Estimates from a network trained on simulations (not calculations)

Hg0.375Cd0.625S0.3125Te0.6875/Al0.375Ga0.625As0.625Sb0.375 on In0.375Al0.625Sb(110)
functional: ML-HSE06 with spin–orbit coupling
remark: this method failed a lab check
VBM of the first layer relative to the second layer: -0.48 eV

AlPSb (Sb content 56.25%)/In0.5Ga0.5As0.875Sb0.125, strained to GaAs0.375P0.625 (001)
functional: ML-HSE06 with spin–orbit coupling
remark: this method failed a lab check
VBM of the first layer relative to the second layer: -0.22 eV

In0.4375Ga0.5625Sb/In0.4375Al0.5625As0.125Sb0.875 on In0.125Al0.875Sb(001)
functional: ML-HSE06 with spin–orbit coupling
remark: this method failed a lab check
VBM of the first layer relative to the second layer: 0.33 eV

In0.625Al0.125Ga0.25As0.125Sb0.875/In0.25Al0.75As on GaSb(001)
functional: ML-HSE06 with spin–orbit coupling
remark: this method failed a lab check
VBM of the first layer relative to the second layer: 0.79 eV